Estimates for ideal, clean interfaces

ML-estimated r2SCAN+rVV10 predicts that CZTS (100) [I-4] on CuBSe2 (101) [I-42d] has a separation work of 1.17 J/m2.
ML-estimated r2SCAN+rVV10 predicts that cadmium sulfide (0001)A [P6_3mc] on MgO2H2 (0001) [P-3m1] has a separation work of 0.27 J/m2.
ML-estimated r2SCAN+rVV10 gives Cmcm Pd3Te2(010) on Pm-3m KZnF3(110) (remark: this method failed a lab check: work of separation) a separation work of 0.53 J/m2.
ML-estimated r2SCAN+rVV10 gives KDyS2 (10-14) [R-3m] on bismuth indate (110) [Pna2_1] a separation work of 0.86 J/m2.
ML-estimated r2SCAN+rVV10 predicts that Pd4Se (001) [P-42_1c] on GeAsSe (001) [Pnna] (remark: this method failed a lab check: work of separation) has a separation work of 1.66 J/m2.
ML-estimated r2SCAN+rVV10 gives a film of lanthanum (001) on rock salt-type sodium fluoride (110) (remark: this method failed a lab check: a work of adhesion's change between two substrates) an ideal work of separation (W_sep) of 0.74 J/m2.
ML-estimated r2SCAN+rVV10 gives Co2FeSi (110) [Fm-3m] on cesium lead bromide (010) [Pnma] (remark: this method failed a lab check: work of separation) a separation work of 1 J/m2.
ML-estimated r2SCAN+rVV10 gives pentatitanium trisilicide (10-10) [P6_3/mcm] on SrMg (110) [Pm-3m] a separation work of 2.06 J/m2.
ML-estimated r2SCAN+rVV10 predicts that pentatungsten trisilicide (100) [I4/mcm] on scandium tantalate (010) [P2/c] (remark: this method failed a lab check: work of separation) has a separation work of 1.58 J/m2.
ML-estimated r2SCAN+rVV10 predicts that zinc telluride (111)A [F-43m] on lithium phosphide (0001) [P6_3/mmc] has a separation work of 1.09 J/m2.
ML-estimated r2SCAN+rVV10 predicts that indium phosphide (100) [F-43m] on cesium sulfide (001) [Pnma] has a separation work of 0.72 J/m2.
ML-estimated r2SCAN+rVV10 predicts that tantalum diboride (10-11) [P6/mmm] on beryllium selenide (110) [F-43m] (remark: this method failed a lab check: work of separation) has a separation work of 0.72 J/m2.